Task: estimate the ML-r2SCAN result for MgIn4GaSb2 (P-6m2, hexagonal).
Answer: imaginary part of the interband dielectric function at 1.25 eV 53.7

Q: What does ML-r2SCAN give for Au2Ir2Ga (C2/c, monoclinic)?
A: The imaginary part of the interband dielectric function at 1.25 eV is 38.1.

Task: estimate the ML-r2SCAN result for Y2Ni4AuP3 (P-4m2, tetragonal).
Answer: imaginary part of the interband dielectric function at 1.25 eV 20.3

Q: What does ML-r2SCAN give for Zn3Ge (Immm)?
A: The imaginary part of the interband dielectric function at 1.25 eV is 42.9.

Q: What does ML-r2SCAN give for Hf5Al5Co8W12 (P4mm, tetragonal)?
A: The imaginary part of the interband dielectric function at 1.25 eV is 31.6.

Q: What does ML-r2SCAN give for Ga6FeAl2 (P-62m)?
A: The imaginary part of the interband dielectric function at 1.25 eV is 54.9.

Q: What does ML-r2SCAN give for Na3Mo4Si4 (Immm, orthorhombic)?
A: The imaginary part of the interband dielectric function at 1.25 eV is 15.6.

Q: What does ML-r2SCAN give for RhSi12 (I4/mmm, tetragonal)?
A: The imaginary part of the interband dielectric function at 1.25 eV is 18.8.

Task: estimate the ML-r2SCAN result for Y5Ti5ZnInC8 (P4mm).
Answer: imaginary part of the interband dielectric function at 1.25 eV 18.9

Task: estimate the ML-r2SCAN result for Zr4Cu2O (Fd-3m, cubic).
Answer: imaginary part of the interband dielectric function at 1.25 eV 29.1

Q: What does ML-r2SCAN give for BaLuGa4CuPtRh8 (P4mm, tetragonal)?
A: The imaginary part of the interband dielectric function at 1.25 eV is 29.3.

Task: estimate the ML-r2SCAN result for Pr3InSN (P4/mmm).
Answer: imaginary part of the interband dielectric function at 1.25 eV 16.2

Task: estimate the ML-r2SCAN result for LaPdCuC (P4/nmm).
Answer: imaginary part of the interband dielectric function at 1.25 eV 17.2

Task: estimate the ML-r2SCAN result for Ca2Hf6Sc2C10Se (R3m, rhombohedral).
Answer: imaginary part of the interband dielectric function at 1.25 eV 16.4

Q: What does ML-r2SCAN give for LaTi2Pd2 (I4/mmm, tetragonal)?
A: The imaginary part of the interband dielectric function at 1.25 eV is 28.8.

Task: estimate the ML-r2SCAN result for Hf4AuRu5 (P4/mmm, tetragonal).
Answer: imaginary part of the interband dielectric function at 1.25 eV 22.6